Properties predicted by machine learning for known or invented materials

[ML-r²SCAN+rVV10] monoclinic Mn₁₅Sr₈RbSb₁₆ in Cm, No. 8: modulus of rigidity = 23 GPa
[ML-r²SCAN+U] orthorhombic PdCoLiO₄ in Imma, No. 74: hole effective mass = 4 m0
[ML-r2SCAN] orthorhombic CrCa₇N₆ in Pbcn, No. 60, (310) face, from the bulk band edges: VBM depth below vacuum = 2.4 eV
[ML-r2SCAN] LiLuSi in F-43m (remark: without LO-TO splitting): top zone-centre optical mode = 341 cm-1
[ML-r²SCAN, quasi-harmonic to first order] cubic ordered GaAs₀.₂₅P₀.₇₅ in P4̄3m, No. 215: r2SCAN-calculated average linear thermal expansivity at T = 300 K = 6 ×10⁻⁶ K⁻¹
[ML-r2SCAN] Zr₅Si₃/CdSe(0001̄) interface: interface energy = -0.4 J m-2
[ML-r2SCAN] tetragonal LaOF in P4₁2₁2, No. 92, (101) face: VBM depth below vacuum = 5.6 eV
[ML-r2SCAN] Ga₃Mg electrode on a-ZrO₂ (remark: a learned potential made the glass; this method failed a lab check): WF_eff = 3.7 eV